Learned estimates of DFT results for materials that may not exist (not calculations).

a-Sc0.7Hf0.3O1.65–GaAs interface / ML-r2SCAN with hybrid band edges (remark: a learned potential made the glass; this method failed a lab check) / ΔE_c (Sc0.7Hf0.3O1.65 minus GaAs): 2.04 eV
a-Hf0.8Ho0.2O1.9–GaN interface / ML-r2SCAN with hybrid band edges (remark: a learned potential made the glass; this method failed a lab check; 4f levels left out) / ΔE_c (Hf0.8Ho0.2O1.9 minus GaN): 1.82 eV
a-Sc0.8B0.2O1.5–4H-SiC interface / ML-r2SCAN with hybrid band edges (remark: a learned potential made the glass; this method failed a lab check) / ΔE_c (Sc0.8B0.2O1.5 minus 4H-SiC): 0.94 eV
amorphous Al0.9B0.1N1 on InGaAs2 / ML-r2SCAN with hybrid band edges (remark: a learned potential made the glass; this method failed a lab check) / ΔE_c (Al0.9B0.1N1 minus InGaAs2): 2.00 eV
amorphous Lu0.8Hf0.2O1.6 on InGaP2 / ML-r2SCAN with hybrid band edges (remark: a learned potential made the glass; this method failed a lab check) / ΔE_c (Lu0.8Hf0.2O1.6 minus InGaP2): 1.82 eV
a-Hf2La2O7–single-layer MoSe2 interface / ML-r2SCAN with hybrid band edges (remark: a learned potential made the glass; this method failed a lab check) / ΔE_c (Hf2La2O7 minus MoSe2): 3.00 eV
amorphous Si0.6Ca0.4O1.6 on 4H-SiC / ML-r2SCAN with hybrid band edges (remark: a learned potential made the glass; this method failed a lab check) / ΔE_c (Si0.6Ca0.4O1.6 minus 4H-SiC): 1.94 eV
a-Sr0.6Be0.4O–4H-SiC interface / ML-r2SCAN with hybrid band edges (remark: a learned potential made the glass; this method failed a lab check) / ΔE_c (Sr0.6Be0.4O1 minus 4H-SiC): 0.00 eV
amorphous Mg0.6Lu0.4O1.03N0.11 on Ge7Sn / ML-r2SCAN with hybrid band edges (remark: a learned potential made the glass; this method failed a lab check) / ΔE_c (Mg0.6Lu0.4O1.03N0.11 minus Ge7Sn): 2.68 eV
a-Ba0.7Sc0.3O1.15–Ge interface / ML-r2SCAN with hybrid band edges (remark: a learned potential made the glass; this method failed a lab check) / ΔE_c (Ba0.7Sc0.3O1.15 minus Ge): 2.12 eV
amorphous Si0.6Mg0.4O1.6 on GaN / ML-r2SCAN with hybrid band edges (remark: a learned potential made the glass; this method failed a lab check) / ΔE_c (Si0.6Mg0.4O1.6 minus GaN): 3.32 eV
a-Y0.6Si0.4O1.7–SiGe interface / ML-r2SCAN with hybrid band edges (remark: a learned potential made the glass; this method failed a lab check) / ΔE_c (Y0.6Si0.4O1.7 minus SiGe): 2.56 eV
a-Si0.9Hf0.1S2–GaN interface / ML-r2SCAN with hybrid band edges (remark: a learned potential made the glass; this method failed a lab check) / ΔE_c (Si0.9Hf0.1S2 minus GaN): 2.21 eV
a-Si0.9B0.1O0.78N0.78–4H-SiC interface / ML-r2SCAN with hybrid band edges (remark: a learned potential made the glass; this method failed a lab check) / ΔE_c (Si0.9B0.1O0.78N0.78 minus 4H-SiC): 2.44 eV
amorphous Ti0.6Zr0.4O1.71N0.19 on GaN / ML-r2SCAN with hybrid band edges (remark: a learned potential made the glass; this method failed a lab check) / ΔE_c (Ti0.6Zr0.4O1.71N0.19 minus GaN): 0.55 eV
amorphous MgCaO2 on GaN / ML-r2SCAN with hybrid band edges (remark: a learned potential made the glass; this method failed a lab check) / ΔE_c (MgCaO2 minus GaN): 1.03 eV